crystal  space group  case  method  remark  transition level above valence band (+1/0) [eV]
CdS  F-43m, No. 216  S-site I  ML-HSE06  further charges may be stable  2.12
SnPtSe  Pca2_1, No. 29  Se-site Br  ML-HSE06  further charges may be stable  0.60
Pd3P2S8  P-3m1, No. 164  H at an interstitial site  ML-HSE06  further charges may be stable  1.89
WBaO4  I4_1/a, No. 88  Ba-site Dy  ML-HSE06  further charges may be stable; 4f levels left out  5.19
InCuSrSe2S  Cmcm, No. 63  S-site Cl  ML-HSE06  further charges may be stable  1.24
Dy3YIn4O12  P-1  O vacancy  ML-r²SCAN with HSE06 band edges  further charges may be stable; 4f levels left out  2.97
MoCa3O5  P3, No. 143  O-site Cl  ML-HSE06  further charges may be stable  1.26
K3AsO3S  P21/m  Sr on K's site  ML-r²SCAN with HSE06 band edges  further charges may be stable  4.11